Estimated by a model fitted to DFT

| Crystal | System | Functional | Remark | Result |
|---|---|---|---|---|
| m-HfO2 | Ba_Hf substitution paired with interstitial N | estimated HSE06 | - | binding energy (positive if they attract) (Fermi level at mid-gap) 0.84 eV |
| 3C-SiC | interstitial C next to interstitial Co | ML-HSE06 | - | binding energy (positive if they attract) (C_i(-1) + Co_i(+1) → C_i–Co_i(0)) 2.45 eV |
| hexagonal GaN | In on Ga's site next to Te on N's site | surrogate HSE06 | - | binding energy evaluated at the valence band's top -0.04 eV |
| θ-Al2O3 | Be on Al's site next to Hf on Al's site | ML-HSE06 | shallow levels aren't counted | transition level above valence band (-1/-2) 6.22 eV |